Machine-learning estimates for real and hypothetical materials (not first-principles results).

Within ML-r²SCAN+rVV10 with HSE06 band edges, Au(001) bonded to Nb₂O₅(100) (B-type pentoxide structure) is found to have an n-SBH of 0.42 eV.
Ba₂MgAmO₆ (#148) was studied in ML-DFT (r2SCAN), where its m_e* equals 10.0 m_e.
a ScPd₂Ga/BAs(001) Schottky junction was studied in ML-r²SCAN with HSE06 band edges (remark: this method failed a lab check), where its n-SBH equals 1.19 eV.
Within ML-DFT (r2SCAN), glassy Al₁₈.₆Ge₁₂.₅Si₉.₃O₃₅.₈N₂₃.₈ (remark: a learned potential made the glass) is found to have an ε(0) of 9.0.
In in Ti at 900 K was studied in ML-DFT (r2SCAN), where its ΔG_seg at grain boundaries equals -0.23 eV.
A neutral Fe vacancy in Eu2Hf7Fe11 (C2/m) (Fe-rich) was studied in ML-DFT (r2SCAN), where its ΔE_f equals 1.34 eV.
Cobalt incorporated on the tin sublattice (CoSn) in La₃CuSnSe₇ (#173) was studied in ML-r²SCAN+rVV10 with HSE06 band edges (remark: further charges may be stable), where its acceptor level (0/-) above E_v equals 0.42 eV.
Within ML-HSEsol, Mg₁₁GeTe₈S₄ (#1) is found to have a formation enthalpy of -1.07 eV/atom.